Surrogate-model predictions

[surrogate r²SCAN+rVV10] Pm-3m TiRu(100) on P-3m1 MgCl2(0001) (remark: this method failed a lab check: work of separation): work of separation = 0.53 J/m2
[surrogate r²SCAN+rVV10] ZrTe(10-10) with a CoSn2(100) overlayer: work of separation = 0.63 J/m2
[surrogate r²SCAN+rVV10] NbBO4(110) with a NbRu(111) overlayer (remark: this method failed a lab check: work of separation): work of separation = 2.4 J/m2
[surrogate r²SCAN+rVV10] Fm-3m Mg2Ge(111) on F-43m GaAs(110): work of separation = 0.67 J/m2
[surrogate r²SCAN+rVV10] Li3P(10-10) with an YNi2(111) overlayer (remark: this method failed a lab check: work of separation): work of separation = 2.12 J/m2
[surrogate r²SCAN+rVV10] MgSe2(110) with a Si(110) overlayer: work of separation = 1.68 J/m2
[surrogate r²SCAN+rVV10] Ag3Sn(100) with an IrGe4(0001) overlayer: work of separation = 1.86 J/m2
[surrogate r²SCAN+rVV10] NaCl(100) with a Pd(110) overlayer (remark: this method failed a lab check: work of separation): work of separation = 0.83 J/m2
[surrogate r²SCAN+rVV10] LaSe(100) with a NdB6(111) overlayer: work of separation = 1.21 J/m2
[surrogate r²SCAN+rVV10] SrF2(110) with a Ru5Si3(110) overlayer (remark: this method failed a lab check: work of separation): work of separation = 0.95 J/m2
[surrogate r²SCAN+rVV10] ZnCN2(110) with a TlI(111) overlayer: work of separation = 0.35 J/m2
[surrogate r²SCAN+rVV10] CaCl2(110) with an Ag(100) overlayer (remark: this method failed a lab check: work of separation): work of separation = 0.41 J/m2